ML estimates for real and hypothetical materials (not simulated directly)

At the ML-r2SCAN+rVV10 level, PbCdBr4 [P2/c] shows a shear modulus of elasticity of 8.7 GPa.
At the ML-r2SCAN+rVV10 level, NpFr4O5 [I4] shows an electron effective mass of 9.1 m_e.
At the ML-r2SCAN with HSE06's shift level, amorphous Si54Y26Zr13C7 oxide (remark: a learned potential made the glass; this method failed a lab check) shows an estimated optical gap E_opt from Tauc extrapolation of 5.83 eV.
According to ML-r2SCAN with HSE06 band edges, Ni/ZnTe(001) (remark: this method failed a lab check) has a φ_Bn of 1.42 eV.